ML-r2SCAN+rVV10 predicts that a dilute Sr solute in Sb (space group R-3m) has an impurity solution energy relative to its pure element of -1.16 eV.
ML-r2SCAN, from the Fermi surface predicts that the V-Rh-Ga compound VRhGa (space group Ima2) has a mean plasma energy ħω_p of 1.62 eV.
ML-r2SCAN+rVV10 gives silver bismuth tin telluride (AgBiSn2Te4) (space group P2/m) a predicted electronic band gap of 0.00 eV.
ML-r2SCAN+rVV10 with HSE06 band edges gives P213 PdGa(111) on a P63/mmc indium monoselenide (0001) substrate (remark: this method failed a lab check) a Schottky barrier to the conduction band of -0.10 eV.
ML-r2SCAN+rVV10 predicts that the aluminum(001)/B-terminated vanadium diboride (0001) interface (remark: this method failed a lab check) has a W_sep of 2.95 J/m2.
ML-DFT (r2SCAN) predicts that Ba and H on each other's sites in beta-Ba(OH)2 (charge: 0) has an E_f (close antisite pair) of 3.74 eV.
an ML model of a learned potential predicts that amorphous Al73Y27 oxynitride with 30% N has a mass density (ρ) of 3.72 g cm⁻³.
ML-DFT (r2SCAN) gives Ho and Co on each other's sites in holmium cobalt germanide (HoCoGe3) (space group I4mm) (charge: 0) an E_f (close antisite pair) of 4.23 eV.
an ML model of a dielectric-dependent hybrid + spin-orbit coupling predicts that the interface of β-Al0.25In0.25Ga1.5O3 with β-Al1.5In0.25Ga0.25O3 on a (010) β-Al0.75In0.25GaO3 substrate (remark: this method failed a lab check) has an Ec(second layer) - Ec(first layer) of 0.98 eV.
ML-DFT (r2SCAN) predicts that a neutral vacant nitrogen site in calcium niobium nitride (Ca4NbN4) (space group I4/m) (N-rich) has a formation energy of 2.94 eV.
ML-r2SCAN+rVV10 with HSE06 band edges predicts that the ML MoSi2N4/Nb2CS2 interface (remark: this method failed a lab check) has a Schottky barrier to the conduction band of 1.90 eV.
ML-r2SCAN+rVV10 gives Cmcm zirconium digermanide (001) on top of Fd-3m carbon(110), lattice match 2 (remark: this method failed a lab check) a W_sep of 3.24 J/m2.
ML-r2SCAN+rVV10 gives TiN(001) on Ni2B(101) (CuAl2 structure) (remark: this method failed a lab check) a W_sep of 2.65 J/m2.
ML-DFT (r2SCAN) predicts that crystalline Mo3ZrN4 on top of zirconia (remark: a learned potential made the glass) has an unrelaxed work of separation of 2.47 J/m2.
ML-DFT (r2SCAN) predicts that lithium magnesium aluminum oxide (Li7MgAl9O18) (space group R-3m) has a modulus of rigidity (G) of 117 GPa.
ML-r2SCAN+rVV10 predicts that monolayer MoSi2N4 on Pb(110) has an unrelaxed work of separation W_sep of 0.29 J/m2.